Machine-learning estimates for materials that may not exist (not simulated directly)

Compound; Functional; Remark; Result
Sr27.2Ga22.2O30.9N19.7 glass; ML-HSE; a learned potential made the glass; estimated band gap Eg including band-tail states 2.8 eV
a-Si₀.₅₈Al₀.₃₂Ta₀.₁O₁.₁₇₂N₀.₄₇₉; ML-HSE; a learned potential made the glass; estimated band gap Eg including band-tail states 4.0 eV
Ta16.3Si14Sr2.3O60.7N6.7 glass; ML-r²SCAN; a learned potential made the glass; estimated band gap Eg including band-tail states 3.2 eV
amorphous Si72Y20La8 oxynitride with 28% N; ML-r²SCAN; a learned potential made the glass; estimated band gap Eg including band-tail states 3.6 eV
amorphous Ge33Ga14Sb7S46; ML-HSE; a learned potential made the glass; estimated electronic band gap ignoring tail states 1.9 eV
Ge-Sc-Y-O glass (cation ratio Ge:Sc:Y = 49:42:9); ML-r²SCAN; a learned potential made the glass; estimated band gap Eg including band-tail states 3.9 eV
Ta-Si-La-O glass (cation ratio Ta:Si:La = 53:37:10); ML-r²SCAN; a learned potential made the glass; estimated band gap Eg including band-tail states 3.9 eV
Si-Ti-Y-Mg-O glass (cation ratio Si:Ti:Y:Mg = 33:30:19:18); ML-r²SCAN; a learned potential made the glass; estimated band gap Eg including band-tail states 3.3 eV
gallium-germanium-antimony-selenium glass (11 at.% Ga, 30 at.% Ge, 25 at.% Sb and 34 at.% Se); ML-HSE; a learned potential made the glass; estimated electronic band gap ignoring tail states 1.5 eV
Si18.5Y13.8Ti7.1O38.2N22.4 glass; ML-r²SCAN; a learned potential made the glass; estimated band gap Eg including band-tail states 2.4 eV
Si-Mg-Ta-O glass (cation ratio Si:Mg:Ta = 58:36:6); ML-r²SCAN; a learned potential made the glass; estimated band gap Eg including band-tail states 4.2 eV
Si34Ta1.4O50.3N14.2 glass; ML-HSE; a learned potential made the glass; estimated band gap Eg including band-tail states 4.1 eV